Properties predicted by machine learning for known or invented materials

According to ML-r²SCAN+rVV10, the Td-WTe2/1L-BiOI junction has a unrelaxed work of separation of 0.2 J/m².
According to ML-r²SCAN+rVV10, monolayer ZrSe2 on Ni(110) has a unrelaxed work of separation of 1.6 J/m².
According to ML-r²SCAN+rVV10, the Ru (0001)/1L-TiS3 junction has a unrelaxed work of separation of 3.0 J/m².
According to ML-r²SCAN+rVV10, the Mo (111)/1L-SnSe junction has a unrelaxed work of separation of 3.8 J/m².